Estimates, from a fitted model

# ML-estimated coefficient of linear thermal expansion [10⁻⁶/K]; ML-estimated volume per atom [Å³/atom]; ML-estimated rigidity modulus [GPa]
Ti₃Si₀.₂Ge₀.₈C₂: 9 12.21 133
Ti₃Si₀.₄₁Ge₀.₅₉C₂: 9 12.15 133
KV(HO₂)₂: 28 12.73 13.4
Ag₄F: 23 15.75 25.4
Cs₅Cr₂Br₁₁: 35 36.5 6.0
cubic MnCo₁.₆₇Fe₀.₃₃O₄ (Fd3̄m): 11 10.09 62
SnSiO4: 4.7 11.61 78
Y2Se3: 10 27.8 25.8
In₂Sn₂S₇: 11 22.8 20.6
Ti₅Mo₃: 8 16.40 46.3
KAg₃S₂: 27 22.2 14.4
SnPtRh: 11 16.16 62
monoclinic Ca₀.₉₅Mg₀.₀₅PSe₃ (P2₁/c): 16 24.9 17.6
cubic Cs₂WCl₅O (Fm3̄m): 34 29.2 6.6
FeMgPtAl: 13 14.39 68
CsTiPO₅: 9 14.70 51